Predictions of a model fitted to DFT (not calculations)

Task: estimate the ML-r2SCAN+rVV10 result for AgAs4SbSe8 [R3m] (at 300 K).
Answer: isotopically pure lattice thermal conductivity 0.6 W/(m K)

Q: What does ML-r²SCAN give for Na6LaBi3 [R-3m, no. 166] (temperature: 300)?
A: The mean lattice thermal conductivity with one isotope of each element at 300 K by the Boltzmann equation in r2SCAN is 0.6 W/(m K).

Task: estimate the ML-r2SCAN+rVV10 result for BaCdGeSe4 [Ama2, no. 40] (absolute temperature 300 K).
Answer: isotopically pure lattice thermal conductivity 1.2 W/(m K)

Q: What does ML-r²SCAN give for Sr16CaAl4Bi6O14 [Pbam, no. 55]?
A: The mean lattice thermal conductivity with one isotope of each element at 300 K by the Boltzmann equation in r2SCAN is 1.8 W/(m K).

Task: estimate the ML-r²SCAN result for BeAl2SnP4 [I-42m].
Answer: mean lattice thermal conductivity with one isotope of each element at 300 K by the Boltzmann equation in r2SCAN 43 W/(m K)

Q: What does ML-r2SCAN+U give for thulium tantalate [C2/m, no. 12] (absolute temperature 300 K)?
A: The isotopically pure lattice thermal conductivity is 8 W/(m K).

Task: estimate the ML-r²SCAN result for AgThO(PO4) [C2/c, no. 15] (absolute temperature 300 K).
Answer: isotopically pure lattice thermal conductivity 1.4 W/(m K)

Task: estimate the ML-r²SCAN result for KC3ON4H [P63mc, no. 186].
Answer: mean lattice thermal conductivity with one isotope of each element at 300 K by the Boltzmann equation in r2SCAN 1.8 W/(m K)

Q: What does ML-r2SCAN+rVV10 give for Hg2SiS4 [Ama2, no. 40]?
A: The mean lattice thermal conductivity with one isotope of each element at 300 K by the Boltzmann equation in r2SCAN is 0.6 W/(m K).

Task: estimate the ML-r2SCAN+U result for SiSnO3 [R3c] (at 300 K).
Answer: isotopically pure lattice thermal conductivity 4 W/(m K)

Q: What does ML-r2SCAN+rVV10 give for LiScPtSi [F-43m, no. 216] (temperature: 300)?
A: The mean lattice thermal conductivity with one isotope of each element at 300 K by the Boltzmann equation in r2SCAN is 7 W/(m K).

Task: estimate the ML-r²SCAN result for Zn3As2O8 [P-1, no. 2] (absolute temperature 300 K).
Answer: isotopically pure lattice thermal conductivity 2.1 W/(m K)

Task: estimate the ML-r²SCAN result for Sr2Hf8As9P3O48 [P-1] (at 300 K).
Answer: isotopically pure lattice thermal conductivity 1.0 W/(m K)

Q: What does ML-r²SCAN give for Ba13Hg2Te13 [I4/mmm, no. 139] (temperature: 300)?
A: The mean lattice thermal conductivity with one isotope of each element at 300 K by the Boltzmann equation in r2SCAN is 2.1 W/(m K).

Task: estimate the ML-r2SCAN+U result for CrI2·2H2O [C2/m] (at 300 K).
Answer: isotopically pure lattice thermal conductivity 1.7 W/(m K)

Q: What does ML-r²SCAN give for Cu2MnTiS4 [I-42m, no. 121] (absolute temperature 300 K)?
A: The isotopically pure lattice thermal conductivity is 4 W/(m K).